Estimated by a model fitted to DFT

surrogate r²SCAN+rVV10 predicts that LaRu2 (110) (Fd-3m) deposited on HoHg (110) (Pm-3m) has a work of separation of 3.1 J/m2.
surrogate r²SCAN+rVV10 predicts that Hf2S (0001) (P63/mmc) deposited on K2O (111) (Fm-3m) (remark: this method failed a lab check: work of separation) has a work of separation of 0.7 J/m2.
surrogate r²SCAN+rVV10 gives BaNb4O6 (100) (P4/mmm) deposited on LaSe (100) (Fm-3m) a work of separation of 2.1 J/m2.
surrogate r²SCAN+rVV10 predicts that Mo2C (111) (Pbcn) deposited on YNi2 (100) (Fd-3m) has a work of separation of 4 J/m2.